Task: estimate the ML-r2SCAN result for YAuSnS₃ [Pnma].
Answer: volume 23.7 Å³/atom

Task: estimate the ML-r2SCAN result for CuSi₂ [Cmce].
Answer: volume 14.7 Å³/atom

Q: What does ML-r2SCAN+U give for Sr₄Mn₃NbO₁₂ [Im3̄m]?
A: The volume is 11.7 Å³/atom.

Task: estimate the ML-r2SCAN result for Y₁₄ZrPaN₁₆ [P4/nmm].
Answer: volume 14.7 Å³/atom